BaRbZnF6 in C2 | ML-r2SCAN | bulk modulus: 36.9 GPa
amorphous Ge12Ga14Te65Se9 | an ML model of a learned potential | density: 5.27 g/cm³
Sc6Ge2BiTe3 in C2/m | ML-r2SCAN | plasma frequency: 2.78 eV
RbIO$_{3}$(11$\bar{2}$0) (R3m) covered by Pd$_{3}$Sn(100) (Pm$\bar{3}$m) | ML-r2SCAN+rVV10 with HSE06 band edges (remark: this method failed a lab check) | electron barrier: 0.92 eV
CrRu$_{4}$Ga$_{3}$ in I4/mmm | ML-r2SCAN | formation energy: -0.30 eV/atom
ordered CdTe$_{0.2}$Se$_{0.8}$ in P3m1 | ML-r2SCAN+rVV10 | electron effective mass: 0.106 m_e
monolayer Sb$_{2}$Te$_{3}$ on a Pt$_{3}$Sn(111) electrode | ML-r2SCAN+rVV10 with HSE06 band edges (remark: this method failed a lab check) | electron barrier: -0.02 eV
glassy Sr$_{26.5}$Ga$_{15.7}$Mg$_{6.9}$O$_{39.3}$N$_{11.7}$ | ML-r2SCAN (remark: a learned potential made the glass) | formation energy: -2.24 eV/atom
Ba$_{3}$Si$_{4}$S$_{6}$ in P2$_{1}$/m | ML-r2SCAN+rVV10 | formation energy: -1.43 eV/atom
Ir(111) on HfC(110) (rock salt structure) | ML-r2SCAN+rVV10 (remark: this method failed a lab check) | work of separation: 5.10 J/m²
Ge/Hg$_{0.125}$Mg$_{0.875}$S heterojunction, strained to GaAs (110) | ML-HSE06+SOC (remark: this method failed a lab check) | electron barrier from the first layer into the second: 0.04 eV
amorphous C63N37 at 2.428 g/cm³ | ML-r2SCAN+rVV10 (remark: a learned potential made the glass) | Young's modulus: 265 GPa
MgCdSrAs$_{2}$ in P3m1 | ML-r2SCAN+rVV10 | shear modulus: 35.4 GPa
Ni$_{2}$FeRuN$_{6}$ in R3 | ML-r2SCAN+U | shear modulus: 109 GPa
glassy In-Hf-Sn-O (cation ratio In:Hf:Sn = 47:36:17) | ML-r2SCAN+rVV10 (remark: a learned potential made the glass) | density: 7.77 g/cm³
Re(0001)/RuO$_{2}$(101) interface | ML-r2SCAN+rVV10 (remark: this method failed a lab check) | work of separation: 3.42 J/m²
Pm-3m TiIr3(111) on P3221 CaIr2P2(10-10) | ML-r2SCAN+rVV10 (remark: this method failed a lab check) | work of separation: 3.37 J/m²
LaH2 on diamond(111) | ML-r2SCAN with HSE06 band edges (remark: this method failed a lab check) | electron barrier: 4.10 eV
BaCaB$_{2}$C$_{2}$O$_{9}$ in C2/c | ML-r2SCAN | predicted band gap: 6.04 eV
Pd$_{12}$Pt$_{5}$Ag in C2/m | ML-r2SCAN | formation energy: -0.02 eV/atom
CrRh$_{5}$Pd$_{2}$ in I4/mmm | ML-r2SCAN | plasma frequency: 5.95 eV
Ca$_{3}$LaP$_{2}$N in P1 | ML-r2SCAN | electron effective mass: 0.63 m_e
GaAs$_{0.375}$Sb$_{0.625}$/Al$_{0.5625}$Ga$_{0.4375}$As$_{0.375}$Sb$_{0.625}$ heterojunction, strained to InP (001) | ML-HSE06+SOC (remark: this method failed a lab check) | electron barrier from the first layer into the second: 0.47 eV
Si$_{5}$Cu$_{3}$ in P4/mmm | ML-r2SCAN | formation energy: 0.11 eV/atom